Approximate values: calculated results with some random noise added.

At the approximate HSE06 level, the binding energy (positive if they attract) (between neutral defects) for Si on Ga's site next to interstitial F in wurtzite GaN (P63mc) (remark: F_i can rearrange into a lower defect) is about 2.83 eV.
Approximate HSE06 puts the binding energy (positive if they attract) (between neutral defects) for the complex formed by La on the Al site and an interstitial Cu atom in α-Al2O3 at about 0.62 eV.
The approximate HSE06 functional places the binding energy (positive if they attract) (between neutral defects) for the complex formed by C on the O site and C on the O site in sapphire (Al2O3) (remark: a level of C_O–C_O may be missing) at about 4.0 eV.
The binding energy (positive if they attract) (between neutral defects) that approximate HSE06 assigns to the complex formed by P on the Ge site and a Ge vacancy defect in zinc blende Si0.5Ge0.5 (ordered alloy) (remark: P_Ge–v_Ge(0) can rearrange into a lower defect; P_Ge–v_Ge can rearrange into a lower defect; v_Ge(0) can rearrange into a lower defect) is about 1.3 eV.
Result for Mg on Hf's site next to Ta on Hf's site in HfZrO4 (Pc, an ordered alloy) (remark: the host may rearrange around Mg_Hf(0)), approximate HSE06 level, binding energy (positive if they attract) (between neutral defects): about 4.2 eV.
The table lists the approximate HSE06 binding energy (positive if they attract) (between neutral defects) for the complex formed by B on the Si site and Sn on the Si site in low quartz (SiO2) as about -0.11 eV.
The predicted binding energy (positive if they attract) (between neutral defects) for the complex formed by Al on the Ge site and F on the O site in rutile GeO2, using approximate HSE06, is 4.1 eV.
For the binding energy (positive if they attract) (between neutral defects) for the complex formed by Y on the Hf site and an interstitial Cu atom in monoclinic HfO2, the approximate HSE06 value is about 5.30 eV.
The binding energy (positive if they attract) (between neutral defects) for Pt on Si's site next to Sb on Si's site in diamond cubic Si (Fd-3m), according to approximate HSE06, is 0.85 eV.
Note on the complex formed by Si on the La site and Sr on the La site in A-La2O3: binding energy (positive if they attract) (between neutral defects) with approximate HSE06 is 4.63 eV.
The approximate HSE06 data give the binding energy (positive if they attract) (between neutral defects) for the complex formed by Ga on the In site and Hf on the In site in cubic In2O3 as 0.25 eV.
